* Sr5Sb4 (Cmce): ML-r²SCAN with spin–orbit coupling valence-band spin-splitting constant 0.0000 eV Å
* RhSbSe (Pmn21): ML-r²SCAN with spin–orbit coupling conduction-electron spin splitting 4.3 meV
* SrGaON (Pca21): ML-r²SCAN electron effective mass me* along the c direction 0.31 mₑ
* TaTl2InBr3Cl6 (P-1): ML-r²SCAN+rVV10 predicted minimum vertical gap between the valence and conduction bands 1.15 eV
* Na4MgMn6CdO16 (C2/c): ML-r²SCAN+U elastic tensor component C12 66 GPa
* palladium(II) selenide (001)/barium stannate (110): ML-r²SCAN+rVV10 with HSE06 band edges conduction band step from BaSnO3 to PdSe 0.30 eV
* BeSiP2 (I-42d): ML-HSE cell volume per atom 16.5 Å³/atom
* Li4Bi3ScS8 (R-3m): ML-r²SCAN shifted to the HSE06 gap refractive index along the c axis at 589 nm 2.98